Estimates from a network trained on simulations

cubic ScHfCo2 (110) in Fm-3m, #225 was studied in ML-r²SCAN, where its electron work function equals 4.00 eV. Within ML-r²SCAN, monoclinic Ca2BiPdO6 in C2/m, #12 is found to have a conduction-band effective mass of 3.6 m₀. the Ba2TiO4(10-1) (P21/c)/SiO2(110) (I-42d) heterojunction was studied in ML-r2SCAN+rVV10 with HSE06 band edges, where its valence band lineup (Ba2TiO4 measured from SiO2) equals 2.33 eV. Within ML-HSE, tetragonal KPb2Br5 in I4/mcm, #140 is found to have a predicted bandgap of 3.77 eV.